However they are worded, all statements below give machine-learned estimates of the named method's results, not calculations or measurements. Some random noise has been added.

In this work, the binding energy for neutral defects (positive = bound) for Bi on O's site next to H on O's site in HfSiO4 (I41/amd) at the ML-predicted HSE06 hybrid DFT level is about 0.1 eV.
The association energy for neutral pair from neutral constituents (isolated defects minus complex) that ML-predicted HSE06 hybrid DFT assigns to a defect pair of a Ti interstitial and a Zr interstitial in hexagonal La₂O₃ is 0.5 eV.
The ML-predicted HSE06 hybrid DFT binding energy of the complex (energy released on pairing) for neutral defects for a Bi substitutional on O adjacent to a Ni substitutional on Ge in rutile GeO2 is 3.6 eV.
ML-predicted HSE06 hybrid DFT binding energy (neutral defects, > 0 is attractive) for the selenium–nitrogen complex (Se(As)–N(As)) in cubic BAs (F-43m, #216): 1.1 eV.
Within ML-predicted HSE06 hybrid DFT, the complex binding energy (neutral pair from neutral constituents, positive if bound) for a nearest-neighbor P_C–Oᵢ pair in zinc-blende silicon carbide comes to 1.21 eV.
Within ML-predicted HSE06 hybrid DFT, the pairing energy (positive if bound) for neutral defects for substitutional Ge adjacent to a C interstitial (Ge_C–C_i) in C (No. 227) comes to 0.2 eV.
For a system consisting of the Bi_Te-V_Cd associate in zinc blende CdTe, the ML-predicted HSE06 hybrid DFT association energy (neutral pair from neutral constituents, isolated defects minus complex) is 0.60 eV.
ML-predicted HSE06 hybrid DFT predicts the binding energy (positive if they attract) (between neutral defects) for Se_O-Na_i in θ-aluminum oxide (C2/m, #12) to be -0.5 eV.
Based on ML-predicted HSE06 hybrid DFT, the pair binding energy (neutral pair from neutral constituents, positive = bound) for S_O-Cl_O in beta-Ga2O3 is estimated at -0.70 eV.
The ML-predicted HSE06 hybrid DFT number for the binding energy (positive if they attract) (between neutral defects) of the O–Si complex (O_P–Si_In) in ZB InP is 0.23 eV.
Going by ML-predicted HSE06 hybrid DFT, the binding energy (drop in energy from two distant neutral defects to one neutral pair) for the first-neighbour pair formed by an added tungsten atom on top of the layer and the copper adatom in WS2 monolayer should be about 0.52 eV.
Checked the ML-predicted HSE06 hybrid DFT binding energy (positive if they attract) (between neutral defects) for the Ge_Be–Nbᵢ pair in wurtzite beryllium oxide (P6₃mc, #186) and got 0.5 eV.
The ML-predicted HSE06 hybrid DFT functional places the binding energy (positive if they attract) (between neutral defects) for an interstitial nitrogen atom neighboring magnesium-site silver in B1 MgO at 1.5 eV.
Next is a Zr_{Mo}-Si_{S} pair in 2H-MoS2, where ML-predicted HSE06 hybrid DFT puts the Eb (neutral defects, isolated defects minus complex) at 0.3 eV.
Note on a defect pair of a titanium monovacancy and tantalum replacing titanium in rutile TiO2: pairing energy for neutral pair from neutral constituents (positive means attraction) with ML-predicted HSE06 hybrid DFT is about 3.3 eV.
The ML-predicted HSE06 hybrid DFT association energy for neutral pair from neutral constituents (energy cost of separating the pair) for the arsenic-molybdenum pair (AsZr–MoSi) in zirconium silicate (ZrSiO4) (I4_1/amd) is 6.3 eV.
The ML-predicted HSE06 hybrid DFT data give the binding energy for hydrogen at a site normally held by Se and a single zinc atom replacing Mo in adjacent positions in the MoSe2 monolayer lattice (remark: all defects neutral) as 1.4 eV.
ML-predicted HSE06 hybrid DFT puts the binding energy (positive if they attract) (between neutral defects) for a H–Au defect pair (H_P–Au_i) in zinc-blende indium phosphide (No. 216) at 1.7 eV.
